Estimates, from a fitted model

# ML-estimated shear modulus [GPa]; ML-estimated thermal conductivity [W/(cm K)]; ML-estimated bulk modulus [GPa]; ML-estimated highest zone-center phonon frequency [THz]
NbS6Sn6: 21.7, 0.0148, 39, 9.42
Pd6Ge: 45.8, 0.216, 180, 6.83
MoC: 238, 1.30, 350, 17.7
Cd2SO3: 22.3, 0.0225, 72, 25.5
ZrSc2Si2Au2: 67, 0.080, 130, 10.8
MgMn2B: 74, 0.153, 110, 18.5
ZnIn2GeAs4: 33.7, 0.069, 64, 7.75
YbC2S2: 21.8, 0.0440, 46, 43.1
SiMoB (Cmcm): 174, 0.302, 240, 19.5
MoNbTi: 55, 0.283, 180, 8.79
ZnP: 49.2, 0.0311, 80, 11.3
HfC0.609O0.261: 148, 0.252, 240, 19.2
CeB2Se2: 45.4, 0.0382, 72, 27.2
N(MnC)2: 82, 0.143, 130, 37.6
Cr2TaSbO8: 115, 0.065, 190, 25.8
SrTaF7: 26.9, 0.0147, 47, 20.2
Zr0.76Sn0.24PbO3: 49.1, 0.0132, 110, 22.7
S2Pb: 24.9, 0.0146, 56, 14.1
IF3: 8.9, 0.0114, 13, 18.0
Al0.95Sn0.05: 31.1, 1.00, 75, 9.68
Mo0.51Re0.49: 128, 0.390, 300, 4.75
Ni0.01Ti0.99 (P6/mmm): 54, 0.184, 110, 7.28
Mn2Fe0.92Rh1.08P2 (Pnma): 80, 0.0308, 150, 12.5
InB2: 72, 0.66, 130, 27.5